Estimates for ideal, clean interfaces

orthorhombic Bi2TeO6(010) deposited on rhombohedral NdAlO3(01-12) / estimated r²SCAN+rVV10 / work of separation 2.07 J m⁻²